Estimates for ideal, clean interfaces

ML-predicted r2SCAN+rVV10 predicts that Im-3m W(111) on P63/mmc Sc2O2S(0001) (remark: this method failed a lab check: work of separation) has a W_sep of 1.5 J m⁻². ML-predicted r2SCAN+rVV10 gives MgCl₂(0001) on BeO(0001)A a W_sep of 0.3 J m⁻².